According to ML-r²SCAN, B2Fe5Ta [Immm, no. 71] has a L* of 79.7. According to ML-r²SCAN, Au4Ga2Ta5 [C2/m, no. 12] has a L* of 78.9. At the ML-r²SCAN level, BaGe2LaRu2 [P4mm, no. 99] shows a L* of 71.5. At the ML-r²SCAN level, Ge17Ti2 [P-31c, no. 163] shows a L* of 77.2. According to ML-r²SCAN, AgBa3Cu5Li [P21/m, no. 11] has a L* of 78.4. At the ML-r²SCAN level, Fe9Ge2Sc [P4/mmm, no. 123] shows a L* of 80.3. At the ML-r²SCAN level, Cu5Ni4Ta [P4/mmm, no. 123] shows a L* of 82.6. According to ML-r²SCAN, AgAl3Sr4 [Pmm2, no. 25] has a L* of 76.5. According to ML-r²SCAN, Ag2Al2As2BaSr [P3m1, no. 156] has a L* of 68.3. At the ML-r²SCAN level, Ca2Co5Ge4Sc19 [I41/amd, no. 141] shows a L* of 75.9. According to ML-r²SCAN, La3Mg2Pd3 [P63/mcm, no. 193] has a L* of 78.5. At the ML-r²SCAN level, AuNi2Ti2 [P4/mbm, no. 127] shows a L* of 78.6. At the ML-r²SCAN level, P2Ru5WZr2 [P4/mbm, no. 127] shows a L* of 79.4. According to ML-r2SCAN+rVV10, Ba2SbSnTl [P21/m, no. 11] has a L* of 69.2. According to ML-r²SCAN, CCo12IPd4 [P4/mbm, no. 127] has a L* of 81.9. At the ML-r²SCAN level, Rh4Ru3 [I4/mmm, no. 139] shows a L* of 91.2.